Sn0.16Ge0.53Se0.31 glass by ML-r2SCAN+rVV10 (remark: a learned potential made the glass) → formation energy -0.1 eV/atom
Zr2AlTl4AgHg2Te10 (I-42m), at 300 K by ML-r2SCAN+rVV10 → isotopically pure lattice thermal conductivity 0.24 W/(m K)